README: all listed values are machine-learned estimates of what the stated method would give and should not be cited as calculations or measurements. Some random noise has been added.

The ML-predicted r2SCAN+rVV10 result for the relaxed separation energy per unit area of the Sn(100)/α-MoB-type MoB(110) interface after the addition of Cl at 1/2 monolayer coverage (remark: this method has passed no lab check, and failed one on pairs that react) is about 0.63 J/m2.
With exchange and correlation described by ML-predicted HSE06, the binding energy (drop in energy from two distant neutral defects to one neutral pair) for Mo at a site normally held by Si and the C_O substitutional defect side by side in orthorhombic Si2N2O is about 3.11 eV.
The table lists the ML-predicted r2SCAN interface segregation energy (lowest-energy interface site minus semiconductor bulk site) for one Ni atom in an interstitial position placed at the IrSn-on-Si(001) interface (remark: an idealized interface) as -1.2 eV.
When interstitial S at the buried interface of TaGe2 (CrSi2 type)-covered Si(110) (remark: an idealized interface) is treated with ML-predicted r2SCAN, the segregation energy per dopant atom is -2.03 eV.
Within the ML-predicted r2SCAN+rVV10 approximation, the interfacial work of separation for the Cd(0001)/LaOBr(001) (matlockite structure) boundary decorated with H impurities at 5.8e14 cm⁻² (remark: this method failed a lab check: a work of adhesion's change between two substrates) takes the value 0.1 J/m2.
For the La(111)/fluorite-type CaF2(110) junction incorporating 1.2e15 atoms/cm² of Ti (remark: not checked against measurements), we find the ML-predicted r2SCAN work of separation after relaxation to be 1.0 J/m².
The ML-predicted HSE06 result for the defect binding energy (pair and separate parts all uncharged, positive means bound) of a pair of adjacent defects in Si2N2O comprising interstitial Zn and the Ca-on-N substitution is about 3.3 eV.
When B substituting for Si sitting between the V3Ge film and the SiGe(001) surface (remark: an idealized interface) is treated with ML-predicted r2SCAN, the segregation energy (best interface site versus semiconductor bulk, negative values favour pile-up) is about -1.0 eV.
For an extra Cu atom between lattice sites and Ba at a site normally held by B on neighbouring sites in BAs, the binding energy (energy released when two neutral defects form a neutral pair) expected from ML-predicted HSE06 is 2.01 eV.
Using ML-predicted r2SCAN, we find that the relaxed adhesion energy (work per area to split the interface, minimized over which surface keeps the impurity) for Ag(001) on polar orthorhombic hafnia-type HfO2(210) with H at 1/4 monolayer coverage where the two meet (remark: not checked against measurements) is 0.6 J/m2.
The entry for Ag(111) in contact with Ti-ended Ti5Si3(10-11) (Mn5Si3 structure) across an interface containing a sheet density of 9.0e14 Cr atoms per cm² (remark: this method has passed no lab check, and failed one on pairs that react) records the ML-predicted r2SCAN+rVV10 relaxed adhesion energy (work per area to split the interface, minimized over which surface keeps the impurity) as 2.7 J/m2.
When the Cr(110)/Ta-ended TaN(0001) (tungsten carbide structure) interface after the addition of 4.0 atoms/nm² of B (remark: this method has passed no lab check, and failed one on pairs that react) is treated with ML-predicted r2SCAN+rVV10, the relaxed adhesion energy (work per area to split the interface, minimized over which surface keeps the impurity) is 5.2 J/m2.
ML-predicted HSE06 | substitutional Co on the Ge site next to one Sb atom in place of a host Ge atom in SiGe | pair binding energy (neutral charge states, negative if unbound) | about 1.62 eV
If ML-predicted r2SCAN is used for Be on a host lattice site at the interface that Si(001) forms with amorphous In0.8Nb0.2O1.7 (remark: an idealized interface; a learned potential made the glass), the resulting segregation energy is about -2.0 eV.
What does ML-predicted r2SCAN+rVV10 give for the work of separation (relaxed, with the impurity staying on whichever surface gives the lower energy) of an interface holding a sheet density of 7.9e14 H atoms per cm² between Ni(111) and ZrN(110) (rock salt structure) (remark: this method has passed no lab check, and failed one on pairs that react)? about 2.47 J/m2.
We consider silicon containing substitutional Se on the Si site and Zr on a host lattice site as nearest neighbours, for which the ML-predicted HSE06 defect binding energy (pair and separate parts all uncharged, positive means bound) is 1.46 eV.
Note on the Pt(111)/La-ended La2SiO5(010) (X1 oxyorthosilicate structure) stack with 4.8 H atoms per square nanometre between the layers (remark: not checked against measurements): work of separation (relaxed separated slabs minus the joined interface, per unit area, with the impurity on its preferred side) with ML-predicted r2SCAN is 0.7 J/m².
